Formula, Space group, Functional, Real part of the relative permittivity at 633 nm
Mg2Ru5SiB2, "P4/mbm, no. 127", ML-r2SCAN, -2.3
NiRu, "Cmmm, no. 65", ML-r2SCAN, -23.0
Sc5CaNi4, "P4/mmm, no. 123", ML-r2SCAN, -1.9
WRh6Sb, "P4/mmm, no. 123", ML-r2SCAN, 5.4
PdRhB3, "Cmcm, no. 63", ML-r2SCAN, 5.9
Sr4La3YCu4Si12, "Fmmm, no. 69", ML-r2SCAN, 6.0
ZrV3Ga4, "Pmm2, no. 25", ML-r2SCAN, 5.5
CsHf3Nb12In4, "I-4, no. 82", ML-r2SCAN, -0.2
Al4Pd2CuAg, "R-3m, no. 166", ML-r2SCAN, -0.9
Sr3RhCu, "P21/m, no. 11", ML-r2SCAN, -1.5
Rh2AsSi, P4/mmm, ML-r2SCAN, 8.9
LiCo3Ga4, "Pmmm, no. 47", ML-r2SCAN, 0.3
InAu6Zn, "P4/mmm, no. 123", ML-r2SCAN, -12.1
CuAu5, "P-62m, no. 189", ML-r2SCAN, -9.1
SrPdCu5P2, "P4/mmm, no. 123", ML-r2SCAN, -0.3
ScNi4Sn12, "Im-3, no. 204", ML-r2SCAN, -8.5
CaPd2As2, "P4/nmm, no. 129", ML-r2SCAN, -9.2
Sc3NbC2F2, "P3m1, no. 156", ML-r2SCAN, 3.1
Ti2CAs, P63/mmc, ML-r2SCAN, 4.1
BaCaNiSi, "R3m, no. 160", ML-r2SCAN+rVV10, -4.1
Zr3Si14MoP7, "I212121, no. 24", ML-r2SCAN, 15.6
Ca3Sn7Te4Pd3Pt2, "Cmmm, no. 65", ML-r2SCAN, 4.0
Li13LaAg4, "P3, no. 143", ML-r2SCAN, -13.7
Au3Pa2, "Fdd2, no. 43", ML-r2SCAN, -6.2
Y4Pd3Sn16, "P4/mmm, no. 123", ML-r2SCAN, -13.0
ordered Ca0.5Ba0.5Mg, "Cmcm, no. 63", ML-r2SCAN, -7.7
HfFeNiAl5, "I4mm, no. 107", ML-r2SCAN, 5.7
Pt6Ni5Si, Immm, ML-r2SCAN, -9.7
CaMg5Al2FeRu4, "F-43m, no. 216", ML-r2SCAN, -3.5
Sr2Cu3ZnGa4, "P-4m2, no. 115", ML-r2SCAN, -13.8
NbRhAl, "P63/mmc, no. 194", ML-r2SCAN, -5.5
PdIrMg2, Cmcm, ML-r2SCAN, -7.3